Estimated by a model fitted to DFT

Compound  Theory  Remark  Work of separation [J/m²]
R-3m SnSb2Te4(0001) on F-43m BeSe(111)A  ML-estimated r2SCAN+rVV10  -  0.27
BaO (100) on TlCl (100)  ML-estimated r2SCAN+rVV10  -  0.36
Pm-3m SmRh(100) on P-3m1 Nd2O3(0001)  ML-estimated r2SCAN+rVV10  this method failed a lab check: work of separation  1.69
TiH₂ (101) on PtGe (011)  ML-estimated r2SCAN+rVV10  -  1.53
Ir₂P (100) on NaYS₂ (0001)  ML-estimated r2SCAN+rVV10  this method failed a lab check: work of separation  0.54
HgF₂ (110) on BeTe (110)  ML-estimated r2SCAN+rVV10  -  2.91
Bi₂TeO₆ (010) on cubic C (110)  ML-estimated r2SCAN+rVV10  -  2.49
Sr (10-10) on CaCd₂Sb₂ (01-11)  ML-estimated r2SCAN+rVV10  this method failed a lab check: work of separation  1.43
I4/mmm WSi2(101) on Pnma BaI2(101)  ML-estimated r2SCAN+rVV10  this method failed a lab check: work of separation  0.49
SnO₂ (100) on Sr₂Ta₂O₇ (010)  ML-estimated r2SCAN+rVV10  -  0.6
Cr₂AlC (10-10) on Zr (0001)  ML-estimated r2SCAN+rVV10  -  3.23
LiBr (110) on LiOH (001)  ML-estimated r2SCAN+rVV10  -  0.2
R-3c Al2O3(0001) on C2/c Nb2O5(100)  ML-estimated r2SCAN+rVV10  -  1.14
MgPd (100) on Co₂AlSi₂ (11-20)  ML-estimated r2SCAN+rVV10  -  3.15
Pm-3m TbMg(100) on Im-3m V(111)  ML-estimated r2SCAN+rVV10  -  3.2
Ba₂ZnSb₂ (110) on BaS₃ (101)  ML-estimated r2SCAN+rVV10  -  0.63
Th (111) on Au (100)  ML-estimated r2SCAN+rVV10  -  3.37
HoTe (100) on cubic CdS (110)  ML-estimated r2SCAN+rVV10  this method failed a lab check: work of separation  0.76
LuRh₂ (100) on Co₂Si (001)  ML-estimated r2SCAN+rVV10  -  3.84
Ca (100) on Nb₅Ge₃ (110)  ML-estimated r2SCAN+rVV10  -  2.18
TaO₂ (110) on Mo₃Te₄ (10-11)  ML-estimated r2SCAN+rVV10  -  1.11
TaSb₂ (10-1) on CrB (021)  ML-estimated r2SCAN+rVV10  -  2.83
Ti₂O₃ (0001) on TiRe (111)  ML-estimated r2SCAN+rVV10  -  3.05
P42/mnm SnO2(101) on P-3m1 SrMg2Sb2(10-11)  ML-estimated r2SCAN+rVV10  -  1.45